Neural-network predictions for real and hypothetical materials (not first-principles results):

compound & space group & method & remark & result \\
\hline
orthorhombic LiSiNbO5 & Pnma & ML-r2SCAN & without LO-TO splitting & highest zone-center phonon frequency 1098 cm-1 \\
(10-1)-oriented monoclinic SnBa2Ge surface & P2_1/m & ML-r2SCAN & - & surface energy 0.4 J/m2 \\